{"formula": "rhombohedral Zr4Ni3Zn", "sg": "R-3m", "xc": "ML-r²SCAN", "cohesive energy [eV/atom]": 5.09}
{"formula": "BaPd2In2", "sg": "C2/m", "xc": "ML-r²SCAN", "cohesive energy [eV/atom]": 3.67}
{"formula": "orthorhombic AlHf2S4", "sg": "Cmcm", "xc": "ML-r²SCAN", "cohesive energy [eV/atom]": 5.47}
{"formula": "tetragonal Cs3Ga7Bi4", "sg": "I4/mmm", "xc": "ML-r2SCAN+rVV10", "cohesive energy [eV/atom]": 2.66}
{"formula": "cubic AcYScSbO7", "sg": "Fm-3", "xc": "ML-r2SCAN+rVV10", "cohesive energy [eV/atom]": 6.43}
{"formula": "Mn4Sn9Mo2Ir3Pd12", "sg": "P-43m", "xc": "ML-r²SCAN", "cohesive energy [eV/atom]": 4.49}
{"formula": "rhombohedral CrRh4Ge2", "sg": "R-3m", "xc": "ML-r²SCAN", "cohesive energy [eV/atom]": 5.16}
{"formula": "hexagonal MgY4Si3O13", "sg": "P6_3", "xc": "ML-r²SCAN", "cohesive energy [eV/atom]": 6.79}
{"formula": "monoclinic Fr2SrCd2S4", "sg": "C2/m", "xc": "ML-r2SCAN+rVV10", "cohesive energy [eV/atom]": 3.48}
{"formula": "monoclinic Li2CeBaTe4", "sg": "P2/m", "xc": "ML-r2SCAN+rVV10", "cohesive energy [eV/atom]": 3.92}
{"formula": "orthorhombic YZrAl2Zn", "sg": "Imm2", "xc": "ML-r²SCAN", "cohesive energy [eV/atom]": 4.17}
{"formula": "Ta12Cr2Si9POs7", "sg": "P1", "xc": "ML-r²SCAN", "cohesive energy [eV/atom]": 7.13}
{"formula": "ScPd5", "sg": "Cmmm", "xc": "ML-r²SCAN", "cohesive energy [eV/atom]": 4.68}
{"formula": "cubic Ca2AgRh", "sg": "Fm-3m", "xc": "ML-r²SCAN", "cohesive energy [eV/atom]": 3.44}
{"formula": "monoclinic KRb6NaTh4Se12", "sg": "Pc", "xc": "ML-r2SCAN+rVV10", "cohesive energy [eV/atom]": 4.49}
{"formula": "Ni4AlSi", "sg": "Pmc21", "xc": "ML-r²SCAN", "cohesive energy [eV/atom]": 5.02}